* 3C-SiC(100) contacted by Yb3Si5: ML-DFT-r2SCAN interface energy 2.03 J/m²
* CuAl2 on GaAs(001): ML-DFT-r2SCAN interface energy 0.84 J/m²
* CdS(10-10) contacted by NbRh3: ML-DFT-r2SCAN interface energy 0.96 J/m²
* CdS(000-1) contacted by IrGa: ML-DFT-r2SCAN interface energy 0.70 J/m²
* AlAs(001) contacted by Cd: ML-DFT-r2SCAN interface energy 0.66 J/m²
* c-BN(001) contacted by ZrRu2: ML-DFT-r2SCAN interface energy 3.18 J/m²
* Be5Au on InGaAs2(001): ML-DFT-r2SCAN interface energy 0.85 J/m²
* 6H-SiC(000-1) contacted by CaAl2: ML-DFT-r2SCAN interface energy 1.43 J/m²